Machine-learning estimates, not calculations

{"formula": "4H-SiC", "case": "substitutional O on the Si sublattice beside substitutional Ge on the Si sublattice", "xc": "surrogate HSE06", "remark": "shallow levels aren't counted", "E(0/-1) − E_VBM [eV]": 2.96}
{"formula": "monoclinic HfO2", "case": "nearest-neighbor pair of a W_Hf substitution and Na in place of one Hf atom", "xc": "estimated HSE06", "remark": "shallow levels aren't counted", "transition level above valence band (-2/-3) [eV]": 4.28}